A fitted model's guesses for known or invented materials.

According to ML-HSE06 with spin–orbit coupling, Al0.6875Ga0.3125As0.1875P0.8125/GaAs0.375P0.625 on In0.0625Ga0.9375P(001) (remark: this method failed a lab check) has a conduction band lineup (GaAs0.375P0.625 measured from Al0.6875Ga0.3125As0.1875P0.8125) of 0.42 eV. According to ML-HSE06 with spin–orbit coupling, In0.1875Al0.5Ga0.3125P/GaAs, (001) orientation, at the in-plane lattice constant of GaAs (remark: this method failed a lab check) has a conduction band lineup (GaAs measured from In0.1875Al0.5Ga0.3125P) of 0.00 eV. At the ML-HSE06 with spin–orbit coupling level, Si1−xSnx (x = 0.0625)/Ge, (001) orientation, at the in-plane lattice constant of Si (remark: this method failed a lab check) shows a conduction band lineup (Ge measured from Si0.9375Sn0.0625) of 0.42 eV. At the ML-HSE06 with spin–orbit coupling level, GaAs1−xSbx (x = 0.6875)/In0.625Al0.25Ga0.125P, (001) orientation, at the in-plane lattice constant of InAs (remark: this method failed a lab check) shows a conduction band lineup (In0.625Al0.25Ga0.125P measured from GaAs0.3125Sb0.6875) of 0.14 eV. At the ML-HSE06 with spin–orbit coupling level, In0.1875Al0.8125As0.9375P0.0625/AlxGa1−xP (x = 0.25), (001) orientation, at the in-plane lattice constant of GaAs (remark: this method failed a lab check) shows a conduction band lineup (Al0.25Ga0.75P measured from In0.1875Al0.8125As0.9375P0.0625) of -0.18 eV. At the ML-HSE06 with spin–orbit coupling level, Al0.375Ga0.625As0.6875Sb0.3125/In0.25Al0.75As on GaAs(001) (remark: this method failed a lab check) shows a conduction band lineup (In0.25Al0.75As measured from Al0.375Ga0.625As0.6875Sb0.3125) of -0.19 eV. According to ML-HSE06 with spin–orbit coupling, InAs/In0.25Ga0.75As0.625P0.375, (110) orientation, at the in-plane lattice constant of Ge (remark: this method failed a lab check) has a conduction band lineup (In0.25Ga0.75As0.625P0.375 measured from InAs) of 0.55 eV. According to ML-HSE06 with spin–orbit coupling, In0.0625Al0.9375As/Al0.3125Ga0.6875As0.75Sb0.25 on Ge(001) (remark: this method failed a lab check) has a conduction band lineup (Al0.3125Ga0.6875As0.75Sb0.25 measured from In0.0625Al0.9375As) of 0.18 eV. At the ML-HSE06 with spin–orbit coupling level, In0.1875Al0.625Ga0.1875Sb/In0.1875Al0.0625Ga0.75As, (001) orientation, at the in-plane lattice constant of GaSb (remark: this method failed a lab check) shows a conduction band lineup (In0.1875Al0.0625Ga0.75As measured from In0.1875Al0.625Ga0.1875Sb) of -1.19 eV. At the ML-HSE06 with spin–orbit coupling level, GaAs1−xSbx (x = 0.5)/In0.3125Al0.6875As0.875P0.125, (001) orientation, at the in-plane lattice constant of In0.375Ga0.625Sb (remark: this method failed a lab check) shows a conduction band lineup (In0.3125Al0.6875As0.875P0.125 measured from GaAs0.5Sb0.5) of 0.44 eV. According to ML-HSE06 with spin–orbit coupling, In0.0625Al0.9375As0.625P0.375/Al0.3125Ga0.6875As0.875Sb0.125, (001) orientation, at the in-plane lattice constant of AlAs (remark: this method failed a lab check) has a conduction band lineup (Al0.3125Ga0.6875As0.875Sb0.125 measured from In0.0625Al0.9375As0.625P0.375) of 0.25 eV. At the ML-HSE06 with spin–orbit coupling level, GaN/MgxZn1−xO (x = 0.1875), (0001) orientation, at the in-plane lattice constant of ZnO (remark: this method failed a lab check) shows a conduction band lineup (Mg0.1875Zn0.8125O measured from GaN) of -0.07 eV. At the ML-HSE06 with spin–orbit coupling level, GaSb/Al0.0625Ga0.9375Sb on Al0.25Ga0.75Sb(110) (remark: this method failed a lab check) shows a conduction band lineup (Al0.0625Ga0.9375Sb measured from GaSb) of 0.02 eV. At the ML-HSE06 with spin–orbit coupling level, In0.75Ga0.25As0.3125P0.6875/Si1−xGex (x = 0.375), (110) orientation, at the in-plane lattice constant of GaAs (remark: this method failed a lab check) shows a conduction band lineup (Si0.625Ge0.375 measured from In0.75Ga0.25As0.3125P0.6875) of -0.05 eV. At the ML-HSE06 with spin–orbit coupling level, In0.25Ga0.75As0.1875Sb0.8125/AlAs on GaSb(001) (remark: this method failed a lab check) shows a conduction band lineup (AlAs measured from In0.25Ga0.75As0.1875Sb0.8125) of 0.14 eV. According to ML-HSE06 with spin–orbit coupling, GaAs/MgS1−xTex (x = 0.125), (110) orientation, at the in-plane lattice constant of Ge (remark: this method failed a lab check) has a conduction band lineup (MgS0.875Te0.125 measured from GaAs) of 0.48 eV. At the ML-HSE06 with spin–orbit coupling level, In0.1875Al0.0625Ga0.75As/GaAs0.3125P0.6875 on GaAs(001) (remark: this method failed a lab check) shows a conduction band lineup (GaAs0.3125P0.6875 measured from In0.1875Al0.0625Ga0.75As) of 0.31 eV. At the ML-HSE06 with spin–orbit coupling level, AlxGa1−xSb (x = 0.625)/InxAl1−xAs (x = 0.875), (001) orientation, at the in-plane lattice constant of InP (remark: this method failed a lab check) shows a conduction band lineup (In0.875Al0.125As measured from Al0.625Ga0.375Sb) of -0.91 eV. At the ML-HSE06 with spin–orbit coupling level, InxGa1−xAs (x = 0.25)/InxGa1−xAs (x = 0.5), (001) orientation, at the in-plane lattice constant of GaAs0.75Sb0.25 (remark: this method failed a lab check) shows a conduction band lineup (In0.5Ga0.5As measured from In0.25Ga0.75As) of -0.09 eV. At the ML-HSE06 with spin–orbit coupling level, In0.5Al0.375Ga0.125As/In0.125Al0.5625Ga0.3125Sb, (001) orientation, at the in-plane lattice constant of CdS0.5625Se0.4375 (remark: this method failed a lab check) shows a conduction band lineup (In0.125Al0.5625Ga0.3125Sb measured from In0.5Al0.375Ga0.125As) of 0.70 eV. At the ML-HSE06 with spin–orbit coupling level, AlAs1−xPx (x = 0.1875)/In0.9375Ga0.0625As0.3125P0.6875, (001) orientation, at the in-plane lattice constant of InP (remark: this method failed a lab check) shows a conduction band lineup (In0.9375Ga0.0625As0.3125P0.6875 measured from AlAs0.8125P0.1875) of -0.37 eV. According to ML-HSE06 with spin–orbit coupling, ZnxCd1−xSe (x = 0.1875)/InxAl1−xAs (x = 0.5), (001) orientation, at the in-plane lattice constant of GaSb (remark: this method failed a lab check) has a conduction band lineup (In0.5Al0.5As measured from Zn0.1875Cd0.8125Se) of 0.32 eV. According to ML-HSE06 with spin–orbit coupling, AlxGa1−xAs (x = 0.625)/AlAs1−xSbx (x = 0.375), (001) orientation, at the in-plane lattice constant of GaAs (remark: this method failed a lab check) has a conduction band lineup (AlAs0.625Sb0.375 measured from Al0.625Ga0.375As) of -0.26 eV. According to ML-HSE06 with spin–orbit coupling, InSb/InxAl1−xSb (x = 0.8125), (001) orientation, at the in-plane lattice constant of GaAs (remark: this method failed a lab check) has a conduction band lineup (In0.8125Al0.1875Sb measured from InSb) of 0.21 eV. According to ML-HSE06 with spin–orbit coupling, InxGa1−xP (x = 0.375)/AlAs, (001) orientation, at the in-plane lattice constant of AlP (remark: this method failed a lab check) has a conduction band lineup (AlAs measured from In0.375Ga0.625P) of -0.40 eV. At the ML-HSE06 with spin–orbit coupling level, HgxZn1−xTe (x = 0.6875)/Hg0.5Mg0.5S0.125Se0.125Te0.75, (001) orientation, at the in-plane lattice constant of CdTe (remark: this method failed a lab check) shows a conduction band lineup (Hg0.5Mg0.5S0.125Se0.125Te0.75 measured from Hg0.6875Zn0.3125Te) of 0.38 eV. At the ML-HSE06 with spin–orbit coupling level, Al0.375Ga0.625As0.875P0.125/In0.4375Ga0.5625As0.5P0.5, (001) orientation, at the in-plane lattice constant of GaP0.5Sb0.5 (remark: this method failed a lab check) shows a conduction band lineup (In0.4375Ga0.5625As0.5P0.5 measured from Al0.375Ga0.625As0.875P0.125) of -0.38 eV. According to ML-HSE06 with spin–orbit coupling, Si1−xGex (x = 0.75)/Si1−xSnx (x = 0.0625), (001) orientation, at the in-plane lattice constant of Si0.75Ge0.25 (remark: this method failed a lab check) has a conduction band lineup (Si0.9375Sn0.0625 measured from Si0.25Ge0.75) of -0.31 eV. At the ML-HSE06 with spin–orbit coupling level, Cd0.3125Mg0.6875Se/MgSe on MgS0.75Te0.25(001) (remark: this method failed a lab check) shows a conduction band lineup (MgSe measured from Cd0.3125Mg0.6875Se) of 0.49 eV. At the ML-HSE06 with spin–orbit coupling level, In0.1875Al0.0625Ga0.75As/In0.5Al0.4375Ga0.0625P, (110) orientation, at the in-plane lattice constant of GaAs (remark: this method failed a lab check) shows a conduction band lineup (In0.5Al0.4375Ga0.0625P measured from In0.1875Al0.0625Ga0.75As) of 0.25 eV. According to ML-HSE06 with spin–orbit coupling, GaAs1−xPx (x = 0.9375)/GaAs1−xPx (x = 0.4375), (001) orientation, at the in-plane lattice constant of InP (remark: this method failed a lab check) has a conduction band lineup (GaAs0.5625P0.4375 measured from GaAs0.0625P0.9375) of 0.10 eV. At the ML-HSE06 with spin–orbit coupling level, In0.0625Al0.5625Ga0.375N/GaN, (0001) orientation, at the in-plane lattice constant of GaN (remark: this method failed a lab check) shows a conduction band lineup (GaN measured from In0.0625Al0.5625Ga0.375N) of -0.45 eV.